{"compound": "orthorhombic SrAgScSe₃", "space_group": "Cmcm, no. 63", "method": "ML-r²SCAN", "reflectance below the gap": 0.222}
{"compound": "monoclinic La₈GaSi₃Ir₄", "space_group": "P2₁/m, no. 11", "method": "ML-r²SCAN", "interband ε2 (1 eV)": 29.9}